# Predictions of a model fitted to DFT for real and hypothetical materials

At the ML-r²SCAN level, monoclinic LiSr₂Mg(B₂O₅)(BO₃) in P2₁/c shows an E_f of -2.9 eV atom⁻¹.

At the ML-r²SCAN+rVV10 level, tetragonal Ag₂₃Cd₁₅Mg₆S₉ in P4̄m2 shows an E_f of -0.3 eV atom⁻¹.

At the ML-r²SCAN+U level, trigonal SrMnWO₆ in P312 shows an E_f of -2.4 eV atom⁻¹.

According to ML-r²SCAN, rhombohedral Ba₂IrAl₂ in R3̄m has an E_f of -0.5 eV atom⁻¹.

At the ML-r²SCAN level, hexagonal Ti₂FeIr in P6̄m2 shows an E_f of -0.5 eV atom⁻¹.

According to ML-r²SCAN+rVV10, monoclinic bismuth monophosphide (BiP) in C2/m has an E_f of 0.0 eV atom⁻¹.

According to ML-r²SCAN, V7Zn14Cu6Pt6 in Cmmm has an E_f of -0.3 eV atom⁻¹.

At the ML-r²SCAN level, tetragonal ScZr₃Sn₃N in I4mm shows an E_f of -0.9 eV atom⁻¹.